Machine-learning estimates for materials that may not exist (not calculations):

ML-DFT-r2SCAN predicts that monoclinic CuAuSeS3 (P2_1/m) has a mh of 0.85 mₑ.
ML-DFT-r2SCAN predicts that orthorhombic InBi3F12 (Pmn2_1) has a mh of 4.6 mₑ.
ML-DFT-r2SCAN predicts that rhombohedral InGa2Bi2AsSe3 (R3m) has a mh of 0.35 mₑ.
ML-r2SCAN+rVV10 predicts that Mg8HgZn3Te12 (P212121) has a mh of 0.99 mₑ.
ML-DFT-r2SCAN gives monoclinic K6CeZrF14 (Cm) a mh of 29.0 mₑ.
ML-r2SCAN+rVV10 gives La9Ge3BiAu4Se23 (P1) a mh of 1.56 mₑ.
ML-r2SCAN+U gives orthorhombic Y3FeO6 (Cmc2_1) a mh of 5.2 mₑ.
ML-r2SCAN+rVV10 gives monoclinic Tl2HgSnBr4 (C2/m) a mh of 0.51 mₑ.
ML-DFT-r2SCAN predicts that tetragonal BaMn2BrF5 (P4/nmm) has a mh of 6.3 mₑ.
ML-DFT-r2SCAN predicts that orthorhombic CaH2 (Pnma) has a mh of 1.26 mₑ.
ML-DFT-r2SCAN gives tetragonal KSrTiTaO6 (P4mm) a mh of 2.01 mₑ.
ML-DFT-r2SCAN gives rhombohedral Rb3Sc3PuO8 (R-3m) a mh of 9.9 mₑ.